Estimates, from a fitted model

compound | ML-estimated band gap [electronvolts]
indium vanadium zinc oxide (InV$_{2.88}$Zn$_{0.12}$O$_{9}$) | 2.49
tungsten molybdenum sulfide (W$_{7}$MoS$_{16}$) | 2.09
Ba$_{2}$GdTaO$_{6}$ (barium gadolinium tantalum oxide) (Fm$\bar{3}$m) | 4.62
RbLiSeO$_{4}$ | 5.35
K2Ga3NiSe6 | 1.49
tin telluride (Sn$_{5}$Te$_{4}$) | 0.25
strontium calcium cadmium phosphide (Sr$_{1.5}$Ca$_{0.5}$CdP$_{2}$) | 1.74
K2NaLuCl6 | 6.93